Surrogate-model predictions

MgO in Fm-3m, no. 225, carbon–fluorine complex ($\mathrm{C_{O}}$–$\mathrm{F_{i}}$) by ML-HSE06 → E$_{b}$ (> 0 is attractive) for $\mathrm{C_{O}}$ (q = +4) + $\mathrm{F_{i}}$ (q = -1) ⇌ ($\mathrm{C_{O}}$-$\mathrm{F_{i}}$) (q = +3) 3.86 eV
cubic Y$_{2}$O$_{3}$ in Ia-3, no. 206, hydrogen–sodium complex ($\mathrm{H_{i}}$–$\mathrm{Na_{i}}$) by ML-HSE06 → E$_{b}$ (> 0 is attractive) for neutral defects 4.06 eV
c-In$_{2}$O$_{3}$, lutetium–vacancy complex ($\mathrm{Lu_{In}}$–$\mathrm{V_{In}}$) by ML-estimated HSE06 → E$_{b}$ (> 0 is attractive) for neutral defects 0.27 eV
monoclinic ZrO2 in P21/c, Fe on Zr's site next to Nb on Zr's site by ML-HSE06 → E$_{b}$ (> 0 is attractive) for $\mathrm{Fe_{Zr}}$ (q = -2) + $\mathrm{Nb_{Zr}}$ (q = 0) ⇌ ($\mathrm{Fe_{Zr}}$-$\mathrm{Nb_{Zr}}$) (q = -2) 0.11 eV
C in Fd-3m, Lu on C's site next to P on C's site by estimated HSE06 → E$_{b}$ (> 0 is attractive) for $\mathrm{Lu_{C}}$ (q = -1) + $\mathrm{P_{C}}$ (q = +1) ⇌ ($\mathrm{Lu_{C}}$-$\mathrm{P_{C}}$) (q = 0) 0.2 eV
2H-AlN, tantalum–chromium complex ($\mathrm{Ta_{Al}}$–$\mathrm{Cr_{i}}$) by ML-predicted HSE06 → E$_{b}$ (> 0 is attractive) for $\mathrm{Ta_{Al}}$ (q = +1) + $\mathrm{Cr_{i}}$ (q = 0) ⇌ ($\mathrm{Ta_{Al}}$-$\mathrm{Cr_{i}}$) (q = +1) 1.28 eV
corundum (Al$_{2}$O$_{3}$), tin–tungsten complex ($\mathrm{Sn_{Al}}$–$\mathrm{W_{Al}}$) by ML-predicted HSE06 → E$_{b}$ (> 0 is attractive) for n-type limit, E$_{F}$ = E$_{c}$ 0.2 eV
4H-SiC in P63mc, interstitial Cr next to interstitial F by ML-estimated HSE06 → E$_{b}$ (> 0 is attractive) for n-type limit, E$_{F}$ = E$_{c}$ 0.46 eV
zinc-blende ZnSe in F-43m, no. 216, chromium–fluorine complex ($\mathrm{Cr_{i}}$–$\mathrm{F_{i}}$) by ML-estimated HSE06 → E$_{b}$ (> 0 is attractive) for $\mathrm{Cr_{i}}$ (q = 0) + $\mathrm{F_{i}}$ (q = -1) ⇌ ($\mathrm{Cr_{i}}$-$\mathrm{F_{i}}$) (q = -1) 0.25 eV
β-Ga$_{2}$O$_{3}$, silicon–carbon complex ($\mathrm{Si_{Ga}}$–$\mathrm{C_{i}}$) by ML-estimated HSE06 → E$_{b}$ (> 0 is attractive) for $\mathrm{Si_{Ga}}$ (q = +1) + $\mathrm{C_{i}}$ (q = +2) ⇌ ($\mathrm{Si_{Ga}}$-$\mathrm{C_{i}}$) (q = +3) -0.57 eV
alpha-quartz SiO2 in P3221, Ge on Si's site next to interstitial Cu by ML-predicted HSE06 → E$_{b}$ (> 0 is attractive) for $\mathrm{Ge_{Si}}$ (q = 0) + $\mathrm{Cu_{i}}$ (q = -1) ⇌ ($\mathrm{Ge_{Si}}$-$\mathrm{Cu_{i}}$) (q = -1) 1.75 eV
HfO$_{2}$ in Pca2$_{1}$, no. 29, iron–beryllium complex ($\mathrm{Fe_{Hf}}$–$\mathrm{Be_{i}}$) by ML-estimated HSE06 → E$_{b}$ (> 0 is attractive) for $\mathrm{Fe_{Hf}}$ (q = -1) + $\mathrm{Be_{i}}$ (q = +2) ⇌ ($\mathrm{Fe_{Hf}}$-$\mathrm{Be_{i}}$) (q = +1) 0.85 eV